All values below are estimates from a machine-learned model of what the named method would give, not calculations or measurements. Some random noise has been added.

With the ML-r2SCAN functional, the work of separation for the Ga(010)/ThO₂(110) (fluorite type) boundary decorated with 6.3e14 atoms/cm² of Mg (remark: not checked against measurements) works out to about 1.0 J/m^2.
The value we adopt for the ML-HSE06 E_bind (neutral pair from neutral constituents, isolated defects minus complex) of a vacancy of Sb next to N on Sb's site in zinc-blende GaSb (F-43m) is 0.4 eV.
Question: For an interstitial vanadium atom attached to a vacancy with three In on neighbouring lattice sites in diamond-cubic Ge (Fd-3m) (remark: all defects neutral), what is the interstitial trapping energy in ML-HSE06? Answer: 2.3 eV.
Within the ML-r2SCAN approximation, the film-substrate work of separation (including relaxation, with the impurity remaining on the surface where it is more stable) for the Ir(111)/HfO₂(101) (tetragonal zirconia structure) interface with an amount of F equivalent to 3/4 ML (remark: not checked against measurements) takes the value 1.8 J/m^2.
Using ML-HSE06, we find that the binding energy (positive if they attract) (between neutral defects) for the Mg-Li pair (Mg_Al–Liᵢ) in θ-aluminum(III) oxide (C2/m, #12) is about 5.72 eV.
